ML-r²SCAN gives Rb2CdSb2O7 (I4/mmm) a formation energy of -1.61 eV/atom.

ML-r²SCAN predicts that amorphous Sb51Al38Ta6La5 oxynitride with 20% N (remark: a learned potential made the glass) has a predicted bandgap with tail states of 2.44 eV.